Estimates, from a fitted model

# ML-estimated thermal conductivity k [W/(m K)]; ML-estimated shear modulus [GPa]; ML-estimated microhardness [gigapascals]
Ag0.91Sb0.09 is 63 24.9 2.2
TlRbTe is 0.57 8.0 0.64
I-43m Tl3NbSe4 is 0.330 7.9 0.9
CsY0.2Eu0.8F4 is 1.63 17.0 2.6
Na2SbS3 is 1.02 12.5 0.9
Co4Si3O12 is 6.9 79 13
Sn2TeS is 0.81 16.4 0.75
Ca4P4Sn is 1.97 32.8 4.1
YZrAsPd is 7.7 49.1 5.8
Rb8SiO6 is 0.83 11.1 1.8
CsAlLaP2HO9 is 1.66 33.6 6.0
K4Rb12Na2Pb3Cl24 is 0.435 8.1 0.46
Rb4PbCl6 is 0.473 7.1 0.40
K3Si(NO3)I6 is 0.56 6.3 1.0
Zr0.96Ti0.04CoAs is 6.3 89 8
LiAlS2 is 10.4 23.4 2.8